Surrogate-model predictions for real and hypothetical materials:

crystal  space group  functional  elastic stiffness C13 [GPa]
CsAl2GaBr4Cl4  R-3  ML-r2SCAN+rVV10  8
YNiGa₃ intermetallic  Pnma  ML-r2SCAN  63